formula	functional	remark	energy of formation (E_form) [eV/atom]
melt-quenched amorphous Si0.7Sc0.3O1.85	ML-DFT (r2SCAN)	a learned potential made the glass	-3.1
melt-quenched amorphous Al20Ga29S51	ML-r2SCAN+D3	a learned potential made the glass	-1.0
melt-quenched amorphous Si0.51La0.46Ti0.03O1.77	ML-DFT (r2SCAN)	a learned potential made the glass	-3.4
amorphous Ge63Al37 oxide	ML-DFT (r2SCAN)	a learned potential made the glass	-2.4
melt-quenched amorphous Si0.5Bi0.37Sr0.13OxNy (N/(N+O) = 0.08)	ML-DFT (r2SCAN)	a learned potential made the glass	-2.4
amorphous Si60Au40 oxynitride with 11% N	ML-DFT (r2SCAN)	a learned potential made the glass	-2.2
amorphous Si44Mg32Al12Ta12 oxide	ML-DFT (r2SCAN)	a learned potential made the glass	-2.9
amorphous Ge14As6Te69Se11	ML-r2SCAN+D3	a learned potential made the glass	0.1
melt-quenched amorphous Si0.75Sr0.15Mg0.06Al0.04OxNy (N/(N+O) = 0.4)	ML-DFT (r2SCAN)	a learned potential made the glass	-2.2
melt-quenched amorphous As10Ge54S36	ML-r2SCAN+D3	a learned potential made the glass	-0.1
melt-quenched amorphous S54Sb13Se33	ML-r2SCAN+D3	a learned potential made the glass	0.0
melt-quenched amorphous Al0.53Si0.29La0.18O1.645	ML-DFT (r2SCAN)	a learned potential made the glass	-3.2
melt-quenched amorphous Ge6Si16Te78	ML-r2SCAN+D3	a learned potential made the glass	0.1
amorphous Ge34Si12Se54	ML-r2SCAN+D3	a learned potential made the glass	-0.2
melt-quenched amorphous Ge23S45Sb32	ML-r2SCAN+D3	a learned potential made the glass	-0.1
amorphous Sb13Ga11Se37Te39	ML-r2SCAN+D3	a learned potential made the glass	-0.1
amorphous Si87Ti13 oxynitride with 26% N	ML-DFT (r2SCAN)	a learned potential made the glass	-2.4
melt-quenched amorphous Al0.51Si0.45Ta0.04OxNy (N/(N+O) = 0.14)	ML-DFT (r2SCAN)	a learned potential made the glass	-2.7
amorphous Sb69Sr31 oxynitride with 19% N	ML-DFT (r2SCAN)	a learned potential made the glass	-1.8
amorphous Se77La23 oxynitride with 40% N	ML-DFT (r2SCAN)	a learned potential made the glass	-1.4
amorphous Sb22Ge9Ga11Se58	ML-r2SCAN+D3	a learned potential made the glass	-0.3
melt-quenched amorphous Mg0.44Si0.29Al0.27O1.425	ML-DFT (r2SCAN)	a learned potential made the glass	-3.0
melt-quenched amorphous As7Se91Si2	ML-r2SCAN+D3	a learned potential made the glass	0.0
amorphous Ge83Sc17 oxynitride with 36% N	ML-DFT (r2SCAN)	a learned potential made the glass	-1.7
melt-quenched amorphous As39Ge5Se56	ML-r2SCAN+D3	a learned potential made the glass	0.0
melt-quenched amorphous Al0.77Si0.19Y0.04O1.595	ML-DFT (r2SCAN)	a learned potential made the glass	-3.1
melt-quenched amorphous S25Sb6Se31Si26Te12	ML-r2SCAN+D3	a learned potential made the glass	-0.4
melt-quenched amorphous Ga41Se12Si12Te35	ML-r2SCAN+D3	a learned potential made the glass	-0.3
melt-quenched amorphous Si0.43Mg0.4Ta0.17O1.685	ML-DFT (r2SCAN)	a learned potential made the glass	-2.9
melt-quenched amorphous Si0.79Mg0.21OxNy (N/(N+O) = 0.16)	ML-DFT (r2SCAN)	a learned potential made the glass	-2.6
melt-quenched amorphous Si0.75La0.14Al0.11OxNy (N/(N+O) = 0.36)	ML-DFT (r2SCAN)	a learned potential made the glass	-2.3
melt-quenched amorphous Ga54Te46	ML-r2SCAN+D3	a learned potential made the glass	-0.3